crystal, functional, unrelaxed work of separation [J/m²]
antimonene monolayer contacted by Sc(0001), ML-r2SCAN+rVV10, 3.53
WSSe monolayer (S side down) contacted by Au(100), ML-r2SCAN+rVV10, 0.69
WSSe monolayer (Se side down) contacted by graphite, ML-r2SCAN+rVV10, 0.33
InSe monolayer contacted by NbC(100), ML-r2SCAN+rVV10, 0.53
HfS₂ monolayer contacted by Cu(110), ML-r2SCAN+rVV10, 1.13
monolayer BiOI on NbN(100), ML-r2SCAN+rVV10, 0.69
antimonene monolayer contacted by Ru(0001), ML-r2SCAN+rVV10, 1.94
PtTe₂ monolayer contacted by Re(101̄0), ML-r2SCAN+rVV10, 2.49
monolayer ZrNCl on ZrC(100), ML-r2SCAN+rVV10, 0.52
monolayer MoS2 on PdBi2, ML-r2SCAN+rVV10, 0.37
SnO monolayer contacted by Cu(100), ML-r2SCAN+rVV10, 1.24
GaTe monolayer contacted by NbC(100), ML-r2SCAN+rVV10, 0.52
HfSe₂ monolayer contacted by NiAl(110), ML-r2SCAN+rVV10, 0.50
PdS₂ monolayer contacted by Ti₃C₂Cl₂, ML-r2SCAN+rVV10, 0.25
monolayer phosphorene on VTe2, ML-r2SCAN+rVV10, 0.30
ZrS₂ monolayer contacted by Cd(0001), ML-r2SCAN+rVV10, 0.59
ZrS₂ monolayer contacted by Ga(010), ML-r2SCAN+rVV10, 0.86
PbI₂ monolayer contacted by Ta(110), ML-r2SCAN+rVV10, 2.30
Sb₂Te₃ monolayer contacted by Pd(111), ML-r2SCAN+rVV10, 1.89
GaSe monolayer contacted by Sn(101), ML-r2SCAN+rVV10, 0.28
TiS₃ monolayer contacted by Nb(110), ML-r2SCAN+rVV10, 6.30
PtSe₂ monolayer contacted by TiC(100), ML-r2SCAN+rVV10, 0.65
BiOCl monolayer contacted by Al(111), ML-r2SCAN+rVV10, 0.26
monolayer BiOCl on Rh(110), ML-r2SCAN+rVV10, 0.87
HfS₂ monolayer contacted by TiSe₂, ML-r2SCAN+rVV10, 0.26
MoSSe monolayer (Se side down) contacted by Cd(101̄0), ML-r2SCAN+rVV10, 0.43
phosphorene monolayer contacted by TaS₂, ML-r2SCAN+rVV10, 0.33
Sb₂Te₃ monolayer contacted by TiTe₂, ML-r2SCAN+rVV10, 0.26
MoSSe monolayer (S side down) contacted by HfTe₂, ML-r2SCAN+rVV10, 0.26
monolayer MoSSe (S side down) on Y(10-10), ML-r2SCAN+rVV10, 3.02
PtS₂ monolayer contacted by NbC(100), ML-r2SCAN+rVV10, 1.12